Estimates, from a fitted model

For each compound: ML-estimated bulk modulus [GPa]; ML-estimated atomic volume Ω [Å³]; ML-estimated Young's modulus [gigapascals]; ML-estimated Debye temperature [K]
K2TiH10S8: 13 17.19 16.2 233
SrTiGa2Si3: 78 19.22 126 372
Li6Nb3RhO12: 110 10.00 151 536
η-carbide-type Co3W3N: 370 11.87 375 413
Sr2YTaN4: 110 16.01 161 393
Fe2SiO5: 160 10.78 194 602
Rb3Sr3MnP5O18: 54 15.00 68 363
YGe2: 76 20.6 86 282
SrVO4: 65 14.43 77 370
Nb2S9: 18 22.6 29.7 217
boron dihydride: 7.0 9.76 11.9 308
CeAgS2: 66 22.6 71 240
Pr6CuSb2P2O18: 110 14.14 119 374
CrSCl (Pmmn): 19 20.2 47.1 290
barium gallate (Pnma): 80 15.42 97 359
Mg0.11Fe0.89O (Fm-3m): 160 10.20 150 486
Pb3BrO4: 40 19.93 42.4 171
Ce2Zr8Si: 77 24.1 94 237
CaDy7O12: 150 14.40 179 412
AlGeV2: 140 14.43 200 455
Mn9Ho2Al22Fe5: 120 14.65 189 510
Ni2Mo3C0.66N0.34: 330 12.14 345 501
FeBrO: 33 18.41 47.4 234
Ce2Ir2O7 (Fd-3m): 200 12.54 191 391
Mg(CN)2: 25 17.97 27.4 279
ErAsSe4: 39 25.6 45.3 201
Nb3H: 180 14.25 158 322
fluorine: 4.0 15.15 8.9 157
Ir0.5Co0.5O2: 210 10.40 196 441
NbSeN: 80 17.22 127 325
Sc2K: 21 36.3 23.8 223
Hf5Ga2.1Sn0.9: 120 20.2 168 268